Surrogate-model predictions

R-3m PdCoO2(0001) on Pm-3n W(111) by ML-r2SCAN+rVV10 -> work of separation 6 J/m²
Pnma IrGe(001) on Pm-3m SrMg(100) by ML-r2SCAN+rVV10 -> work of separation 2.8 J/m²
orthorhombic Pt2Ge3(100) on top of tetragonal Sn(100) by ML-r2SCAN+rVV10 -> work of separation 2 J/m²
hexagonal Ti(10-11) on top of rhombohedral IrF3(01-12) by ML-r2SCAN+rVV10 (remark: this method failed a lab check: work of separation) -> work of separation 4.4 J/m²